Estimates for ideal, clean interfaces

According to ML-estimated r2SCAN+rVV10, a Ta2B(101)/TmIn3(110) junction has a work of separation of 3.08 J/m².
According to ML-estimated r2SCAN+rVV10, CoAl(110) on LiCl(110) (rock salt structure) (remark: this method failed a lab check: a work of adhesion's change between two substrates) has a work of separation of 0.38 J/m².
According to ML-estimated r2SCAN+rVV10, a Ti2AlC(0001)/BaMg2Sb2(0001) junction (remark: this method failed a lab check: work of separation) has a work of separation of 2.28 J/m².
At the ML-estimated r2SCAN+rVV10 level, a LiCoO2(10-14)/ZnAl2O4(110) junction shows a work of separation of 1.4 J/m².
According to ML-estimated r2SCAN+rVV10, a ScGe2(010)/AgScSe2(10-12) junction (remark: this method failed a lab check: work of separation) has a work of separation of 1.47 J/m².
At the ML-estimated r2SCAN+rVV10 level, a Hf5Te4(100)/Ba3SiO5(110) junction (remark: this method failed a lab check: work of separation) shows a work of separation of 1.12 J/m².
According to ML-estimated r2SCAN+rVV10, a LaLuO3(100)/BiScO3(010) junction has a work of separation of 2.44 J/m².
According to ML-estimated r2SCAN+rVV10, a Zr(10-11)/In(101) junction has a work of separation of 2.77 J/m².
At the ML-estimated r2SCAN+rVV10 level, a MgTe2(110)/B(11-20) junction shows a work of separation of 1.8 J/m².
According to ML-estimated r2SCAN+rVV10, Pm-3n Nb3Au(111) on Fm-3m Cs2SnCl6(111) (remark: this method failed a lab check: work of separation) has a work of separation of 1.76 J/m².
At the ML-estimated r2SCAN+rVV10 level, Li(110) on SrO-ended SrTiO3(001) (cubic perovskite structure) (remark: this method failed a lab check: a work of adhesion's change between two substrates) shows a work of separation of 0.92 J/m².
According to ML-estimated r2SCAN+rVV10, a WC(10-10)/Cu2CdGeTe4(110) junction (remark: this method failed a lab check: work of separation) has a work of separation of 1.38 J/m².
At the ML-estimated r2SCAN+rVV10 level, a CaSe(100)/NaCl(110) junction shows a work of separation of 0.35 J/m².
According to ML-estimated r2SCAN+rVV10, Ibam Ba2ZnAs2(010) on P2/c MgWO4(010) has a work of separation of 0.89 J/m².
At the ML-estimated r2SCAN+rVV10 level, a BaSnO3(110)/As2Se3(010) junction shows a work of separation of 0.7 J/m².
According to ML-estimated r2SCAN+rVV10, a TiAl3(101)/SrNb2O6(011) junction (remark: this method failed a lab check: work of separation) has a work of separation of 1.24 J/m².
According to ML-estimated r2SCAN+rVV10, a Li(100)/Pt5Se4(001) junction has a work of separation of 2.6 J/m².
According to ML-estimated r2SCAN+rVV10, P63/mmc AuSn(10-11) on P63/mmc Sr(10-10) has a work of separation of 2.11 J/m².
According to ML-estimated r2SCAN+rVV10, Pm-3n Nb3Au(100) on Pm-3m TlCl(100) (remark: this method failed a lab check: work of separation) has a work of separation of 1.14 J/m².
According to ML-estimated r2SCAN+rVV10, P63/mmc Ho(10-10) on Cmcm NbB(111) has a work of separation of 3.68 J/m².
According to ML-estimated r2SCAN+rVV10, a ZrMo2(110)/Dy2O3(110) junction (remark: this method failed a lab check: work of separation) has a work of separation of 2.29 J/m².
At the ML-estimated r2SCAN+rVV10 level, P63/mmc Hf(10-10) on P63/mmc K3Sb(0001) (remark: this method failed a lab check: work of separation) shows a work of separation of 0.84 J/m².
According to ML-estimated r2SCAN+rVV10, P4/mmm BaNb7O9(001) on P42/mnm TiO2(100) (remark: this method failed a lab check: work of separation) has a work of separation of 1.29 J/m².
According to ML-estimated r2SCAN+rVV10, ZrN(001) (rock salt type) covered by Fe(110) (remark: this method has passed no lab check, and failed one on pairs that react) has a work of separation of 2.89 J/m².
At the ML-estimated r2SCAN+rVV10 level, BiOCl(001) (matlockite type) covered by Os(0001) (remark: this method failed a lab check: a work of adhesion's change between two substrates) shows a work of separation of 0.46 J/m².
According to ML-estimated r2SCAN+rVV10, a Si2CN4(100)/Mg2Sn(110) junction has a work of separation of 1.26 J/m².
At the ML-estimated r2SCAN+rVV10 level, a TiRu(100)/AgGaTe2(101) junction (remark: this method failed a lab check: work of separation) shows a work of separation of 2.6 J/m².
According to ML-estimated r2SCAN+rVV10, a Sr3SiO(010)/LiC(011) junction has a work of separation of 0.82 J/m².
According to ML-estimated r2SCAN+rVV10, a Cd(10-11)/ZrAl3(001) junction has a work of separation of 1.89 J/m².
According to ML-estimated r2SCAN+rVV10, a LaBr3(10-10)/La2O2Te(103) junction has a work of separation of 0.38 J/m².
According to ML-estimated r2SCAN+rVV10, a hexagonal CdS(11-20)/TiP2S6(110) junction has a work of separation of 0.26 J/m².
At the ML-estimated r2SCAN+rVV10 level, a SiSe2(110)/YCuO2(11-22) junction shows a work of separation of 0.53 J/m².